These calculated values have been blurred a little, so none is exact

formula & symmetry & system & theory & remark & result \\
\hline
ZnSe & F-43m & As migration by the interstitial mechanism, zinc-blende, charge -1 & approximate DFT-r2SCAN & In r2SCAN, at the highest saddle, a mostly filled level lies 0.18 eV above the host's conduction edge, so with that method's gap the defect may not hold this charge there & energy barrier for three-dimensional migration 0.81 eV \\
fluorite-type CaF2 & - & interstitial indium (In_i) diffusion, +3 charge state & approximate DFT-HSE06 & r2SCAN's barrier changed by -0.52 eV from the smaller supercell to the larger, so it may not be converged in the cell's size; In r2SCAN a form with the displaced host atom further from the guest, or the host further rearranged, lies up to 0.4 eV below the lowest compact form; The lowest form's or the saddle's largest moves, in the smaller cell and then in HSE06, add up to over 0.8 Å, so HSE06's value is less sure & energy barrier for three-dimensional migration 2 eV \\
LiTaO3 & R3c & Mn migration by the interstitial mechanism, rhombohedral, charge +3, unpaired electrons: 4 & approximate DFT-r2SCAN & - & migration barrier within the (0 0 1) plane 2.14 eV \\
bulk 2H-MoS2 & - & interstitial oxygen (O_i) diffusion, neutral & approximate DFT-r2SCAN & - & migration barrier within the (0 0 1) plane 1.6 eV \\
cuprite Cu2O & - & interstitial antimony (Sb_i) diffusion, +1 charge state & approximate DFT-r2SCAN & The lowest form's or the saddle's largest moves, in the smaller cell and then in HSE06, add up to over 0.8 Å, so HSE06's value is less sure; In HSE06, in the smaller cell, the end of a hop relaxed to below the form that HSE06's barrier counts from, so that barrier may be too low by about 0.2 eV & energy barrier for three-dimensional migration 0.75 eV \\
α-quartz GeO2 & - & diffusion of oxygen-site fluorine via oxygen vacancies, +1 charge state & approximate DFT-HSE06 & - & energy barrier for three-dimensional migration 3.55 eV \\
Al2O3 & C2/m & In migration by the vacancy mechanism, θ-phase, on Al's site, paired with a vacancy of Al, charge -3 & approximate DFT-r2SCAN & - & migration energy barrier along the [0 1 0] direction 2.37 eV \\
hexagonal La2O3 & - & interstitial nickel (Ni_i) diffusion, neutral & approximate DFT-r2SCAN & - & migration barrier within the (0 0 1) plane 0.61 eV \\
SnO2 & P42/mnm & In migration by the vacancy mechanism, rutile, on Sn's site, paired with a vacancy of Sn, charge -5 & approximate DFT-r2SCAN & r2SCAN's barrier changed by -0.46 eV from the smaller supercell to the larger, so it may not be converged in the cell's size; The guest and the vacancy have formal charges of one sign, so they may repel, and be kept together only by the definition & energy barrier for three-dimensional migration 1.91 eV \\
ZnS & F-43m & Be migration by the vacancy mechanism, zinc-blende, on Zn's site, paired with a vacancy of Zn, charge -2 & approximate DFT-r2SCAN & - & energy barrier for three-dimensional migration 1.98 eV \\
Ge & - & diffusion of germanium-site arsenic via germanium vacancies, -2 charge state, unpaired electrons: 1 & approximate DFT-r2SCAN & At the lowest form or the saddle a carrier is only weakly bound, and spreads over much of the supercell; The program warned of excitonic_instability at the lowest form or on the highest hop, so an electronic state may not be the lowest & energy barrier for three-dimensional migration 0.79 eV \\
bixbyite Y2O3 & - & interstitial zinc (Zn_i) diffusion, neutral & approximate DFT-r2SCAN & In r2SCAN a form with the displaced host atom further from the guest, or the host further rearranged, lies up to 0.4 eV below the lowest compact form & energy barrier for three-dimensional migration 0.54 eV \\